Output of a DFT surrogate:

ML-r2SCAN+rVV10 run on Cs2K9Lu3Cd2As8 [P-1, no. 2], 300 K finished: heat-capacity-weighted phonon–phonon linewidth in per cent of frequency = 3.7
ML-r2SCAN+rVV10 run on MgAl2Te4 [I-4, no. 82], 300 K finished: heat-capacity-weighted phonon–phonon linewidth in per cent of frequency = 0.7
ML-r²SCAN run on Y(OLi)3 [P212121], at 300 K finished: heat-capacity-weighted phonon–phonon linewidth in per cent of frequency = 3.8
ML-r2SCAN+U run on TaVO5 [Cc], at 300 K finished: heat-capacity-weighted phonon–phonon linewidth in per cent of frequency = 4.0
ML-r²SCAN run on BaPd(WO3)2 [C2/c], at 300 K finished: heat-capacity-weighted phonon–phonon linewidth in per cent of frequency = 2.4
ML-r2SCAN+U run on Mn5Ir6O15 [Fd-3m, no. 227], 300 K finished: heat-capacity-weighted phonon–phonon linewidth in per cent of frequency = 1.9
ML-r2SCAN+U run on Hf2ZrNbSb2O12 [C2/m, no. 12], 300 K finished: heat-capacity-weighted phonon–phonon linewidth in per cent of frequency = 3.2
ML-r2SCAN+U run on MgCoMo2O8 [P-6m2], at 300 K finished: heat-capacity-weighted phonon–phonon linewidth in per cent of frequency = 3.7